Rough figures, taken from calculations and perturbed at random

## zinc-blende GaSb, F_int with charge -1
approximate HSE06 results
migration enthalpy (in all three dimensions): 0.6 eV